{"formula": "ScCoGe", "sg": "Imm2", "case": "(011) facet", "xc": "ML-r²SCAN", "adsorption energy of H by r2SCAN [eV]": -1.04}
{"formula": "RaSm63", "sg": "Fm-3m", "case": "(110) facet", "xc": "ML-RPBE", "adsorption energy of N by RPBE [eV]": -2.57}
{"formula": "Zn5In3Ir7Ru2", "sg": "Imma", "case": "(103) facet", "xc": "an ML model of the study of adsorption in HSE06 (starting from r2SCAN's structures)", "adsorption energy of OH by HSE06 [eV]": -0.25}
{"formula": "VIr3Sn4", "sg": "P-6m2", "case": "(10-10) surface", "xc": "ML-RPBE", "adsorption energy of H by RPBE [eV]": -0.53}
{"formula": "Y2PdGe6", "sg": "Amm2", "case": "(111) facet", "xc": "ML-RPBE", "adsorption energy of N by RPBE [eV]": 0.07}
{"formula": "OsRh2Ir2Pt", "sg": "P4mm", "case": "(001) facet", "xc": "ML-r²SCAN", "adsorption energy of NH2 by r2SCAN [eV]": -0.25}
{"formula": "ordered La3Hf0.5Ti0.5C5", "sg": "R-3", "case": "(01-12) facet", "xc": "ML-r²SCAN", "adsorption energy of H by r2SCAN [eV]": -0.87}
{"formula": "Mn11Zn2Fe8Co3", "sg": "P6/mmm", "case": "(11-21) facet", "xc": "an ML model of the study of adsorption in HSE06+D4 (starting from r2SCAN's structures)", "adsorption energy of CO by HSE06+D4 [eV]": -2.28}
{"formula": "Ir7PtB8I", "sg": "Pmmn", "case": "(001) facet", "xc": "ML-RPBE", "adsorption energy of C by RPBE [eV]": 3.52}
{"formula": "ZrCoSi", "sg": "Cmcm", "case": "(001) facet", "xc": "ML-r²SCAN", "adsorption energy of O by r2SCAN [eV]": -2.35}
{"formula": "BaPd3", "sg": "P63/mmc", "case": "(10-10) facet", "xc": "ML-RPBE", "adsorption energy of OOH by RPBE [eV]": 2.74}
{"formula": "Zr4FeCuNi4", "sg": "Pc", "case": "(210) facet", "xc": "ML-BEEF-vdW, on RPBE's structures", "adsorption energy of H by BEEF-vdW [eV]": -0.77}
{"formula": "Sc5Bi4Te", "sg": "I4/m", "case": "(121) surface", "xc": "ML-r²SCAN", "adsorption energy of COOH by r2SCAN [eV]": -1.17}
{"formula": "Cr5B3", "sg": "I4/mcm", "case": "(001) facet", "xc": "ML-RPBE", "adsorption energy of Cl by RPBE [eV]": -2.10}
{"formula": "Ge3Ir2", "sg": "R-3m", "case": "(11-20) facet", "xc": "an ML model of the study of adsorption in HSE06+D4 (starting from r2SCAN's structures)", "adsorption energy of O by HSE06+D4 [eV]": 0.43}
{"formula": "Yb3Co10Ni7Ge14N2", "sg": "Pmma", "case": "(001) surface", "xc": "ML-BEEF-vdW, on RPBE's structures", "adsorption energy of O by BEEF-vdW [eV]": -0.22}